A fitted model's guesses for materials that may not exist (not first-principles results):

compound & space group & case & method & formation energy E$_{f}$ [eV] \\
\hline
monoclinic diboron trioxide & No. 11 & neutral vacancy on the O sublattice, in the oxygen-rich limit & ML-r2SCAN & 6.71 \\
cubic Pd$_{2}$MnAl & No. 225 & neutral vacancy on the Mn sublattice, in the manganese-rich limit & ML-r2SCAN & 1.23 \\
monoclinic Th$_{9}$SnO$_{20}$ & No. 12 & neutral vacancy on the O sublattice, in the oxygen-rich limit & ML-r2SCAN & 4.21 \\
monoclinic La$_{2}$ReVO$_{6}$ & No. 14 & neutral vacancy on the O sublattice, in the oxygen-rich limit & ML-r2SCAN & 5.42 \\
triclinic ordered BeGa$_{1.25}$Al$_{0.75}$O$_{4}$ & No. 2 & neutral vacancy on the Ga sublattice, in the gallium-rich limit & ML-r2SCAN & 9.51 \\
orthorhombic In$_{9}$Mg & No. 47 & neutral vacancy on the In sublattice, in the indium-rich limit & ML-r2SCAN & 0.07 \\
cubic TaAlSi & No. 216 & neutral vacancy on the Si sublattice, in the silicon-rich limit & ML-LDA & 1.95 \\
monoclinic KNaAgCl$_{3}$ & No. 11 & neutral vacancy on the Cl sublattice, in the chlorine-rich limit & ML-r²SCAN+rVV10 & 3.25 \\
alpha-tantalum oxide phosphate & - & neutral vacancy on the O sublattice, in the oxygen-rich limit & ML-HSE06 & 4.61 \\
triclinic Y$_{5}$ScCrCo$_{5}$O$_{24}$ & No. 2 & neutral vacancy on the O sublattice, in the oxygen-rich limit & ML-r²SCAN+U & 0.07 \\
orthorhombic WHf$_{2}$Se$_{6}$ & No. 63 & neutral vacancy on the Se sublattice, in the selenium-rich limit & ML-r2SCAN & 3.06 \\
trigonal Ca$_{6}$N$_{3}$HCl$_{2}$ & No. 164 & neutral vacancy on the Cl sublattice, in the chlorine-rich limit & ML-r²SCANh & 4.72 \\
tetragonal Er$_{2}$AlRhV$_{2}$ & No. 115 & neutral vacancy on the Rh sublattice, in the rhodium-rich limit & ML-r²SCAN+rVV10 & 3.17 \\
WO2 & P63/mmc & neutral O vacancy, O-rich & ML-r2SCAN & 4.98 \\
Ba15Sr3Pa9Ru2O43 & Im-3m & neutral Pa vacancy, Pa-rich & ML-r2SCAN & 8.32 \\
rhombohedral FeCo$_{3}$Re$_{3}$Pt$_{4}$ & No. 160 & neutral vacancy on the Co sublattice, in the cobalt-rich limit & ML-r2SCAN & 1.57 \\